Surrogate-model predictions

When the cubic LaMg2(100)/cubic InAs(100) interface is calculated with ML-r²SCAN+rVV10 (remark: this method failed a lab check: work of separation), the work of separation per unit area is 2.8 J m⁻².
When the face-centered cubic Al(100)/orthorhombic GeS(100) interface is calculated with ML-r²SCAN+rVV10 (remark: this method failed a lab check: work of separation), the work of separation per unit area is 0.6 J m⁻².
We ran ML-r²SCAN+rVV10 on P21/m ZrS3(001) on C2/c LuNbO4(010) and found that its work of separation per unit area is 0.3 J m⁻².
We ran ML-r²SCAN+rVV10 on the hexagonal TaSi2(0001)/rhombohedral RbTbSe2(0001) interface (remark: this method failed a lab check: work of separation) and found that its work of separation per unit area is 0.4 J m⁻².